Estimates, from a fitted model

Columns: ML-estimated melting point [K]; ML-estimated θ_D [K]; ML-estimated atomic volume Ω [Å^3]
K4SeO4, 982, 268, 19.76
Cs2Sn(AsS3)2, 793, 175, 28.9
K3LaBr6, 895, 146, 36.8
CsRb2InMnI8, 714, 105, 43.5
Ru2Al, 2002, 420, 13.68
CaSiMoO6, 1495, 491, 12.09
MnPt2, 1947, 296, 14.75
GdC2Ru3, 1997, 397, 13.08
Ga5BrO5, 1551, 364, 15.31
HReO4, 507, 215, 13.43
SeCl2, 349, 137, 28.8
Al0.94B0.06N, 2347, 951, 10.21
LaCo2, 1274, 212, 16.89
Ti2Al2MoIr2, 1988, 388, 15.05
K3YbPrI3Br6, 893, 131, 37.6
Cu2GeSe2.43S0.57, 981, 257, 20.9